According to ML-r²SCAN, CdHgMg2S4 (space group I-42m) has a largest longitudinal piezoelectric charge coefficient of 7.4 pC/N.
According to ML-r2SCAN and HSE06, InFeLa3O7 (space group P6_3) has a largest longitudinal piezoelectric charge coefficient of 14.8 pC/N.
At the ML-r2SCAN+U and HSE06 level, Ga2NiO4 (space group P4_122) shows a largest longitudinal piezoelectric charge coefficient of 0.0 pC/N.
According to ML-r²SCAN, GaCoTa (space group F-43m) has a largest longitudinal piezoelectric charge coefficient of 2.9 pC/N.
According to ML-r²SCAN, SnCoHf (space group F-43m) has a largest longitudinal piezoelectric charge coefficient of 3.6 pC/N.
According to ML-r2SCAN and PBEsol+U, In2CoSe4 (space group I-4) has a largest longitudinal piezoelectric charge coefficient of 3.6 pC/N.
According to ML-r2SCAN+rVV10 and r2SCAN, Ag3Sc3Te4S2 (space group F-43m) has a largest longitudinal piezoelectric charge coefficient of 5.8 pC/N.
According to ML-r²SCAN, La3InS6 (space group Cmc21) has a largest longitudinal piezoelectric charge coefficient of 2.3 pC/N.